Surrogate-model predictions

Within ML-r²SCAN+rVV10, cubic KBr(110) with a cubic SrMg(110) overlayer (remark: this method failed a lab check: work of separation) is found to have a work of separation of 0.38 J/m².
Within ML-r²SCAN+rVV10, trigonal Ti$_{2}$O(10$\bar{1}$0) with a tetragonal SrGa$_{4}$(101) overlayer is found to have a work of separation of 3.36 J/m².
I4/mmm TiH2(112) on R-3m RbPrSe2(0001) was studied in ML-r²SCAN+rVV10 (remark: this method failed a lab check: work of separation), where its work of separation equals 0.33 J/m².
cubic Pb(111) with a cubic Mo(100) overlayer was studied in ML-r²SCAN+rVV10, where its work of separation equals 2.71 J/m².
cubic AlP(111)A with a hexagonal Ti$_{5}$Si$_{3}$(0001) overlayer was studied in ML-r²SCAN+rVV10 (remark: this method failed a lab check: work of separation), where its work of separation equals 2.68 J/m².
Within ML-r²SCAN+rVV10, rhombohedral NiS(11$\bar{2}$0) with a hexagonal Ti$_{2}$AlC(0001) overlayer is found to have a work of separation of 4.01 J/m².
orthorhombic PtGe(001) with a hexagonal Tl(10$\bar{1}$1) overlayer was studied in ML-r²SCAN+rVV10, where its work of separation equals 1.36 J/m².
monoclinic BeP$_{2}$(110) with a cubic Pb(110) overlayer was studied in ML-r²SCAN+rVV10 (remark: this method failed a lab check: work of separation), where its work of separation equals 0.68 J/m².
cubic ZrRu(100) with a cubic Co(100) overlayer was studied in ML-r²SCAN+rVV10, where its work of separation equals 4.26 J/m².
rhombohedral Bi$_{2}$GeTe$_{4}$(0001) with a tetragonal TiAlN$_{2}$(001) [rock salt (100)] overlayer was studied in ML-r²SCAN+rVV10 (remark: this method failed a lab check: work of separation), where its work of separation equals 0.91 J/m².
cubic Li$_{2}$Te(111) with a trigonal SrMg$_{2}$Bi$_{2}$(0001) overlayer was studied in ML-r²SCAN+rVV10, where its work of separation equals 0.96 J/m².
Within ML-r²SCAN+rVV10, Pm-3m PrMg(111) on P42/mnm TaO2(100) is found to have a work of separation of 2.66 J/m².